A fitted model's guesses for known or invented materials (not first-principles results)

| Crystal | Symmetry | Functional | Longitudinal sound velocity [km/s] |
|---|---|---|---|
| ordered Ca<sub>1.5</sub>Sr<sub>0.5</sub>Ge | Ibam | ML-DFT-r2SCAN | 4.38 |
| VAlPd4 | P4/mmm | ML-DFT-r2SCAN | 5.17 |
| YZrO | R-3m | ML-DFT-r2SCAN | 5.67 |
| Ta16Al44InSi3 | P63/mmc | ML-DFT-r2SCAN | 6.25 |
| EuBi<sub>2</sub> | Imm2 | ML-DFT-r2SCAN | 2.61 |
| Tm<sub>4</sub>Al<sub>2</sub>O<sub>9</sub> | P1 | ML-DFT-r2SCAN | 5.75 |
| La<sub>2</sub>Zr<sub>3</sub>Si<sub>9</sub>Ni<sub>10</sub>Ge | Pm | ML-DFT-r2SCAN | 6.26 |
| AcZnAlGe2 | P3m1 | ML-DFT-r2SCAN | 4.20 |
| BaRu<sub>2</sub>Al<sub>5</sub> | Immm | ML-DFT-r2SCAN | 4.56 |
| LaMg<sub>2</sub>GaGe | I4mm | ML-DFT-r2SCAN | 4.91 |
| UMoO6 | P21/c, monoclinic | ML-DFT-r2SCAN | 2.88 |
| Hf<sub>6</sub>PtAl<sub>2</sub> | P-62m | ML-DFT-r2SCAN | 4.29 |
| FrPdF3 | P21/m | ML-DFT-r2SCAN | 2.53 |
| NiPd<sub>2</sub>Te<sub>6</sub> | P-31m | ML-r²SCAN+rVV10 | 3.47 |
| Zn<sub>3</sub>In<sub>4</sub>Cr<sub>2</sub>O<sub>12</sub> | C2/m | ML-r²SCAN+U | 6.39 |
| Hf<sub>2</sub>Sc<sub>3</sub>In<sub>2</sub>Co<sub>3</sub>Cu<sub>2</sub>Ge | P-4m2 | ML-DFT-r2SCAN | 4.93 |
| Sr2Ba2In2Sb | I41/amd | ML-DFT-r2SCAN | 3.19 |
| C<sub>8</sub>H<sub>7</sub>NO<sub>6</sub> | P2<sub>1</sub>/m | ML-r²SCAN+rVV10 | 4.54 |
| CaVNiP<sub>2</sub> | I-4m2 | ML-DFT-r2SCAN | 5.53 |
| YGaSn<sub>2</sub> | P4/mmm | ML-DFT-r2SCAN | 3.81 |
| Nb<sub>4</sub>GeB<sub>2</sub>As | P-6m2 | ML-DFT-r2SCAN | 6.72 |
| La<sub>2</sub>Y<sub>2</sub>Sn<sub>2</sub>O | I4/mmm | ML-DFT-r2SCAN | 4.43 |
| Hf4FeW4N8 | P63/mcm | ML-DFT-r2SCAN | 6.01 |
| Cu<sub>8</sub>Si | I4/mmm | ML-DFT-r2SCAN | 5.25 |
| LaMgO<sub>3</sub> | Ama2 | ML-DFT-r2SCAN | 6.13 |
| K<sub>3</sub>Sc(OH)<sub>6</sub> | R-3c | ML-DFT-r2SCAN | 4.70 |
| Ca6Sn3Ge3Te8O4 | P-1 | ML-r²SCAN+rVV10 | 3.68 |
| ZnRu<sub>2</sub>O<sub>6</sub> | P321 | ML-DFT-r2SCAN | 7.60 |
| CuSnAsS | R3m | ML-DFT-r2SCAN | 4.53 |
| TiCo<sub>13</sub>Cu<sub>2</sub>SbPd<sub>6</sub> | P4/mmm | ML-DFT-r2SCAN | 5.30 |
| Ge5H4CoAsO3P | P21/c | ML-r²SCAN+rVV10 | 2.96 |
| MgIn<sub>4</sub>As<sub>4</sub>Se | R3m | ML-r²SCAN+rVV10 | 4.20 |